| formula | space group | case | theory | remark | result |
|---|---|---|---|---|---|
| zinc metagermanate | R3c | substitutional Gd impurity at the Zn site (Gd_Zn) | ML-r²SCAN with HSE06 band edges | further charges may be stable; 4f levels left out | transition level above valence band (+1/0) 3.69 eV |
| Ca2ZrO4 | Pbam | substitutional Co impurity at the Zr site (Co_Zr) | ML-DFT-HSE06 | further charges may be stable | transition level above valence band (0/-1) 1.24 eV |
| a-Al16.8Zr10.7Hf10.7O49.4N12.4 | - | - | ML-r²SCAN+rVV10 | a learned potential made the glass | density 6.00 g/cm³ |
| SrCaTi2Te2O10 | P4/mmm | (110) surface, from the bulk band edges | ML-DFT-r2SCAN | - | ionization potential 6.08 eV |